Machine-learning estimates, not calculations

According to estimated HSE, the complex formed by the C interstitial and the Ni interstitial in diamond cubic Si (Fd-3m, cubic) has a pair binding energy for neutral defects (positive means attraction) of 0.88 eV. According to estimated HSE, the complex formed by Mo substituting for Ga and O substituting for N in wurtzite GaN (P6_3mc, hexagonal) has a pair binding energy for neutral defects (positive means attraction) of 0.55 eV. According to ML-estimated HSE, Lu on Zr's site next to Mg on Zr's site in monoclinic ZrO2 (P21/c) (remark: shallow levels aren't counted) has a charge-state transition level (0/-) referenced to the VBM of 1 eV. At the estimated HSE level, the complex formed by Ta substituting for Hf and Te substituting for O in monoclinic HfO2 (remark: shallow levels aren't counted) shows a charge-state transition level (5+/3+) referenced to the VBM of 1.08 eV.